Na5Mg6Zn4Al5Se20 (I-4) / ML-DFT (r2SCAN) / bulk modulus K 43.3 GPa